Machine-learning estimates (not simulated directly).

[ML-DD-RSH-CAM] Cu2InGaTe2Se2 [C2], As on Te's site (remark: further charges may be stable): ε(0/-1) − E_v = 0.2 eV
[ML-DFT-HSE06] tetragonal LiAgO [I4/mmm], Ag_i (remark: further charges may be stable): ε(0/-1) − E_v = 1.8 eV
[ML-r2SCAN with HSE06 band edges] orthorhombic AgNiSbS3 [P212121], Pt_Sb (remark: further charges may be stable): ε(0/-1) − E_v = 0.8 eV
[ML-DFT-HSE06] Cu2SiSeS2 [Imm2], I on Se's site (remark: further charges may be stable): ε(0/-1) − E_v = 1.1 eV
[ML-DFT-HSE06] triclinic CaSiO3 [P-1], Si_i (remark: further charges may be stable): ε(0/-1) − E_v = 5.0 eV
[ML-r2SCAN with HSE06 band edges] orthorhombic ZnGeO3 [Pbca], Sb_Ge (remark: further charges may be stable): ε(0/-1) − E_v = 3.3 eV
[ML-r2SCAN with HSE06 band edges] Zn7P10 [Fdd2], P vacancy (remark: further charges may be stable): ε(0/-1) − E_v = 1.3 eV
[ML-DFT-HSE06] monoclinic In2MoO4(TeO3)2 [P21/c], Ge_In (remark: further charges may be stable): ε(0/-1) − E_v = 3.6 eV